Task: estimate the ML-r2SCAN+U result for AlVAsO$_6$ (P4$_2$nm).
Answer: compression modulus 258 GPa

Task: estimate the ML-DFT-r2SCAN result for Mn dissolved in Pd at 400 K.
Answer: free energy of grain boundary segregation 0.0 eV

Task: estimate the ML-r2SCAN+rVV10 result for ordered La$_3$AlTe$_{1.5}$S$_{0.5}$ (C2/m).
Answer: ω$_p$ 1.9 eV

Task: estimate the ML-DFT-r2SCAN result for a dilute Mg solute in Mo (Im-3m).
Answer: enthalpy of solution from the pure element 0.8 eV

Task: estimate the ML-r2SCAN+rVV10 result for the (103) surface of Cs2PbBr4 (I4/mmm) (from the bulk band edges).
Answer: ionisation energy 5.2 eV

Task: estimate the ML-r2SCAN+rVV10 on a learned potential's paths result for In migration by the vacancy mechanism in In4GeSe4 (Pa-3) (charge: 2, path: the easiest).
Answer: activation barrier for hopping 1.1 eV

Task: estimate the ML-DFT-r2SCAN result for a-Sn$_{0.88}$La$_{0.08}$Ge$_{0.04}$O$_x$ (remark: a learned potential made the glass).
Answer: ε$_s$ 15

Task: estimate the ML-DFT-r2SCAN result for a-TeScLaOx (Te:Sc:La = 55:32:13) (remark: a learned potential made the glass).
Answer: ΔE$_{form}$ -2.3 eV/atom